At the ML-RPBE level, the (100) surface of ZrTiTe4 [C2/m] shows an adsorption energy of OH by RPBE of 0.5 eV. According to ML-RPBE, a Cr7Te8(0001) slab [R-3, #148] has an adsorption energy of O by RPBE of 0.4 eV.